Estimates for ideal, clean interfaces

Co$_{2}$Si(001) grown on MgPdF$_{6}$(01-12); estimated r2SCAN+rVV10 (remark: this method failed a lab check: work of separation); work of separation 2.83 J/m²
TaAs$_{2}$(20-1) grown on OsSb$_{2}$(101); estimated r2SCAN+rVV10 (remark: this method failed a lab check: work of separation); work of separation 1.78 J/m²
Pm-3m HfRu(110) on P-3m1 Sm2O2S(01-11); estimated r2SCAN+rVV10 (remark: this method failed a lab check: work of separation); work of separation 2.09 J/m²
LiPd(0001) grown on Zr$_{2}$Si(211); estimated r2SCAN+rVV10; work of separation 3.51 J/m²